Estimates, from a fitted model

Columns: ML-estimated static dielectric constant; ML-estimated Debye temperature θ_D [K]; ML-estimated formation enthalpy [eV/atom]
Cu₁.₆Ni₀.₄O is 8.2, 220, -0.69
PbTi₀.₂₁Hf₀.₇₉O₃ is 117, 315, -2.68
K₀.₀₈Na₁.₉₂CaP₄O₁₂ is 6.3, 458, -2.67
LiPAg2O4 is 8.5, 273, -1.73
AlFeNi₃O₆ is 11.7, 600, -1.87
Bi(GaO2)3 is 16.5, 398, -1.93
Sr₃Nb₂CoO₉ is 31.9, 459, -2.98
Zr₃Cr₂FeO₁₀ is 19.4, 556, -3.02